Neural-network predictions for possibly hypothetical materials (not calculations)

With ML-r2SCAN+U, we obtain for CoMo4Pt3Se4O24 (I-42m, No. 121) an E-modulus of 82 GPa.